A fitted model's guesses for possibly hypothetical materials

β-Al1.25Ga0.75O3/β-Al0.75In0.5Ga0.75O3 interface, strained to β-AlGaO3 (−201) by an ML model of a dielectric-dependent hybrid + spin-orbit coupling (remark: this method failed a lab check) => hole barrier from the first layer into the second -0.68 eV
KNb0.75Sb0.25O3/SrZr0.25Sn0.75O3 interface, strained to SrTiO3 (001) by an ML model of a dielectric-dependent hybrid + spin-orbit coupling (remark: this method failed a lab check) => hole barrier from the first layer into the second 0.31 eV
β-Al1.5In0.5O3/β-Al0.75Ga1.25O3 on β-Al1.25Ga0.75O3(010) by an ML model of a dielectric-dependent hybrid + spin-orbit coupling (remark: this method failed a lab check) => hole barrier from the first layer into the second -0.21 eV
K0.5Na0.5TaO3/AgTaO3 on SrZr0.25Ti0.75O3(001) by an ML model of a dielectric-dependent hybrid + spin-orbit coupling (remark: this method failed a lab check) => hole barrier from the first layer into the second -0.73 eV
β-Al0.25In0.25Ga1.5O3/β-AlGaO3 on β-Al1.25Ga0.75O3(001) by an ML model of a dielectric-dependent hybrid + spin-orbit coupling (remark: this method failed a lab check) => hole barrier from the first layer into the second 0.19 eV
PbHf0.5Sn0.5O3/BiAl0.25Sc0.75O3 interface, strained to SrZrO3 (001) by an ML model of a dielectric-dependent hybrid + spin-orbit coupling (remark: this method failed a lab check) => hole barrier from the first layer into the second -0.03 eV
β-Al1.25In0.25Ga0.5O3/β-Al0.5In0.25Ga1.25O3 interface, strained to β-In0.25Ga1.75O3 (−201) by an ML model of a dielectric-dependent hybrid + spin-orbit coupling (remark: this method failed a lab check) => hole barrier from the first layer into the second -0.27 eV
CaZr0.5Ge0.5O3/BiGa0.25Sc0.75O3 interface, strained to CaZr0.5Ge0.5O3 (001) by an ML model of a dielectric-dependent hybrid + spin-orbit coupling (remark: this method failed a lab check) => hole barrier from the first layer into the second -1.69 eV
β-In0.25Ga1.75O3/β-Al1.5Ga0.5O3 interface, strained to β-Al0.75Ga1.25O3 (010) by an ML model of a dielectric-dependent hybrid + spin-orbit coupling (remark: this method failed a lab check) => hole barrier from the first layer into the second 0.14 eV
Ba0.5Sr0.5Sn0.25Ti0.75O3/KNbO3 interface, strained to BaTi0.5Ge0.5O3 (001) by an ML model of a dielectric-dependent hybrid + spin-orbit coupling (remark: this method failed a lab check) => hole barrier from the first layer into the second -0.02 eV
β-In0.25Ga1.75O3/β-Al0.5In0.5GaO3 interface, strained to β-Al0.25In0.25Ga1.5O3 (010) by an ML model of a dielectric-dependent hybrid + spin-orbit coupling (remark: this method failed a lab check) => hole barrier from the first layer into the second -0.23 eV
β-Al0.25In0.25Ga1.5O3/β-Al1.5In0.5O3 interface, strained to β-In0.25Ga1.75O3 (010) by an ML model of a dielectric-dependent hybrid + spin-orbit coupling (remark: this method failed a lab check) => hole barrier from the first layer into the second 0.25 eV